| compound | space group | theory | result |
|---|---|---|---|
| Fe2Ni5Y | Immm, No. 71 | ML-r²SCAN, quasi-harmonic to first order | αV/3 at 300 K (r2SCAN) 11.5 ppm/°C |
| Nb9GaRh19W3 | P2/c | ML-r²SCAN, quasi-harmonic to first order | αV/3 at 300 K (r2SCAN) 7.5 ppm/°C |
| Ni3GeSi5 | Cmce | ML-DFT-r2SCAN | average linear thermal expansion coefficient at 300 K 10.1 ppm/°C |
| Be2In2HgBi4Se12 | Fd-3m | ML-DFT-r2SCAN | average linear thermal expansion coefficient at 300 K 12.6 ppm/°C |
| Ti8SiGeN6 | Pmmm, No. 47 | ML-r²SCAN, quasi-harmonic to first order | αV/3 at 300 K (r2SCAN) 8.3 ppm/°C |
| Sc2S3 (discandium trisulfide) | R-3c, No. 167 | ML-r²SCAN, quasi-harmonic to first order | αV/3 at 300 K (r2SCAN) 8.6 ppm/°C |
| Ta4Hf2C3As3 | C2/c, No. 15 | ML-DFT-r2SCAN | average linear thermal expansion coefficient at 300 K 6.2 ppm/°C |
| Cu4Si9Ge3Pd16 | R3, No. 146 | ML-r²SCAN, quasi-harmonic to first order | αV/3 at 300 K (r2SCAN) 13.0 ppm/°C |
| InSbP | P6_3/mmc, No. 194 | ML-DFT-r2SCAN | average linear thermal expansion coefficient at 300 K 7.2 ppm/°C |
| InNi3Y4 | P-62m, No. 189 | ML-r²SCAN, quasi-harmonic to first order | αV/3 at 300 K (r2SCAN) 12.9 ppm/°C |
| WTa2CsS6 | P6_3/mcm, No. 193 | ML-r²SCAN+rVV10 | average linear thermal expansion coefficient at 300 K 10.6 ppm/°C |
| LaSc2N3 | Pm, No. 6 | ML-r²SCAN, quasi-harmonic to first order | αV/3 at 300 K (r2SCAN) 8.7 ppm/°C |
| InSc3CN | P-3m1, No. 164 | ML-DFT-r2SCAN | average linear thermal expansion coefficient at 300 K 9.1 ppm/°C |
| B6IrRu3Rh2 | P2_1/c, No. 14 | ML-r²SCAN, quasi-harmonic to first order | αV/3 at 300 K (r2SCAN) 6.2 ppm/°C |
| NbSiB | Cmcm, No. 63 | ML-r²SCAN, quasi-harmonic to first order | αV/3 at 300 K (r2SCAN) 6.4 ppm/°C |
| TiY3O6 | Cmc2_1, No. 36 | ML-r²SCAN+U | average linear thermal expansion coefficient at 300 K 9.0 ppm/°C |